# Properties predicted by machine learning for real and hypothetical materials (not calculations)

Task: estimate the ML-r2SCAN result for WPtNiRu (space group Pmmm).
Answer: plasma frequency 4.4 eV

Q: What does ML-r2SCAN give for TaMn2Be3 (space group P4/mmm)?
A: The plasma frequency is 3.7 eV.

Task: estimate the ML-r2SCAN result for GaPdAg$_{3}$ (space group No. 63).
Answer: plasma frequency 6.4 eV

Task: estimate the ML-r²SCAN, from the Fermi surface result for SnNiZn (space group No. 189).
Answer: mean plasma frequency 5.3 eV

Q: What does ML-r2SCAN give for Sc$_{6}$Se$_{2}$Te (space group No. 14)?
A: The plasma frequency is 1.5 eV.

Task: estimate the ML-r2SCAN result for BeTi$_{3}$B$_{5}$ (space group No. 74).
Answer: plasma frequency 4.2 eV

Task: estimate the ML-r2SCAN result for Zn$_{5}$Ag$_{2}$ (space group No. 72).
Answer: plasma frequency 7.6 eV

Task: estimate the ML-r²SCAN+U result for Bi2NiRhO8 (space group P2/m).
Answer: plasma frequency 0.9 eV

Task: estimate the ML-r2SCAN result for PdRh$_{2}$HfB (space group No. 139).
Answer: plasma frequency 3.6 eV

Task: estimate the ML-r2SCAN result for Pd$_{2}$Mg$_{5}$Y (space group No. 71).
Answer: plasma frequency 5.4 eV

Task: estimate the ML-r2SCAN result for Tl$_{2}$TiZr (space group No. 65).
Answer: plasma frequency 3.5 eV

Task: estimate the ML-r2SCAN result for ZnNb$_{3}$Ti (space group No. 107).
Answer: plasma frequency 4.4 eV

Task: estimate the ML-r2SCAN result for O$_{2}$Rh$_{5}$Sb$_{4}$ (space group No. 69).
Answer: plasma frequency 2.8 eV

Q: What does ML-r2SCAN give for Ta$_{9}$CoSi$_{3}$Mo (space group No. 15)?
A: The plasma frequency is 2.3 eV.

Task: estimate the ML-r2SCAN result for PtNbZr$_{2}$ (space group No. 123).
Answer: plasma frequency 5.0 eV

Q: What does ML-r2SCAN give for W$_{5}$Bi$_{3}$Nb$_{19}$Ti (space group No. 51)?
A: The plasma frequency is 3.2 eV.